Values estimated by a neural network for known or invented materials.

At the ML-r2SCAN+rVV10 with HSE06 band edges level, the InGaP2(112) [zincblende (110)]/Mg2SiO4(100) interface shows a VBO (InGaP2 relative to Mg2SiO4) of 2.36 eV.
At the ML-r2SCAN+rVV10 with HSE06 band edges level, the CuAlS2(110)/GaP(110) interface shows a VBO (CuAlS2 relative to GaP) of -0.54 eV.
At the ML-r2SCAN+rVV10 with HSE06 band edges level, R-3m KLaS2(10-14) on F-43m InAs(110) shows a VBO (KLaS2 relative to InAs) of -1.52 eV.
According to ML-r2SCAN+rVV10 with HSE06 band edges, the LaScO3(100)/LaYO3(001) interface, lattice match 2 has a VBO (LaScO3 relative to LaYO3) of -0.29 eV.
At the ML-r2SCAN+rVV10 with HSE06 band edges level, the CaHBr(001)/AgAlO2(11-20) interface shows a VBO (CaHBr relative to AgAlO2) of -1.52 eV.
According to ML-r2SCAN+rVV10 with HSE06 band edges, the AgLaOS(001)/PtS(101) interface has a VBO (AgLaOS relative to PtS) of -0.02 eV.
At the ML-r2SCAN+rVV10 with HSE06 band edges level, the BaS(100)/GeS(100) interface shows a VBO (BaS relative to GeS) of -0.95 eV.
According to ML-r2SCAN+rVV10 with HSE06 band edges, the Bi2TeO6(110)/BaCu2Se2(100) interface has a VBO (Bi2TeO6 relative to BaCu2Se2) of -2.31 eV.
According to ML-r2SCAN+rVV10 with HSE06 band edges, the Sr2PdO3(001)/CaF2(111) interface has a VBO (Sr2PdO3 relative to CaF2) of 5.06 eV.
According to ML-r2SCAN+rVV10 with HSE06 band edges, the PdSe2(001)/CuGaS2(110) interface has a VBO (PdSe2 relative to CuGaS2) of 0.55 eV.
At the ML-r2SCAN+rVV10 with HSE06 band edges level, the NaBr(110)/WSe2(0001) interface shows a VBO (NaBr relative to WSe2) of -1.77 eV.
At the ML-r2SCAN+rVV10 with HSE06 band edges level, Fm-3m LiCl(100) on Fd-3m C(100), fit 2 shows a VBO (LiCl relative to C) of -1.33 eV.
At the ML-r2SCAN+rVV10 with HSE06 band edges level, the GeS(001)/CuGaS2(103) interface, lattice match 2 shows a VBO (GeS relative to CuGaS2) of 0.26 eV.
At the ML-r2SCAN+rVV10 with HSE06 band edges level, P41212 SiO2(001) on P21 Te2O5(100), fit 2 shows a VBO (SiO2 relative to Te2O5) of -1.03 eV.
At the ML-r2SCAN+rVV10 with HSE06 band edges level, the PbTi3O7(001)/YOF(0001) interface shows a VBO (PbTi3O7 relative to YOF) of 0.93 eV.
At the ML-r2SCAN+rVV10 with HSE06 band edges level, R-3m GeSb2Te4(0001) on Fd-3m C(100) shows a VBO (GeSb2Te4 relative to C) of 1.23 eV.